Properties predicted by machine learning for known or invented materials.

amorphous Sb39Ge17S27La17 by ML-r2SCAN+rVV10 (remark: a learned potential made the glass) -> Young's modulus 39.4 GPa
Ta₂O₅–Bi₂O₃–ZnO–Al₂O₃ glass (50.5 mol% Ta₂O₅, 23.4 mol% Bi₂O₃, 19.8 mol% ZnO, 6.3 mol% Al₂O₃) by ML-r2SCAN+rVV10 (remark: a learned potential made the glass) -> Young's modulus 79 GPa
Al₁₁Si₃₃P₅₆ glass (at.%) by ML-r2SCAN meta-GGA (remark: a learned potential made the glass; the modulus is about 15% above a fully relaxed glass's) -> Young's modulus 74 GPa
TiO₂–SiO₂–ZrO₂–B₂O₃ glass (51 mol% TiO₂, 30.2 mol% SiO₂, 14.6 mol% ZrO₂, 4.2 mol% B₂O₃) by ML-r2SCAN+rVV10 (remark: a learned potential made the glass) -> Young's modulus 90 GPa